Values estimated by a neural network for known or invented materials

ML-DFT (r2SCAN) run on ScMo₃N₆ [P6₃22] finished: E_coh (SOC) = 5.7 eV/atom
ML-DFT (r2SCAN) run on Y₂Ta₅Co₃B₂Mo₄ [P3m1] finished: E_coh (SOC) = 6.2 eV/atom
ML-DFT (r2SCAN) run on La2Pd4SbP3 [P-4m2] finished: E_coh (SOC) = 4.7 eV/atom
ML-r2SCAN+rVV10 run on K2NaSbS4 [I-42m] finished: E_coh (SOC) = 3.3 eV/atom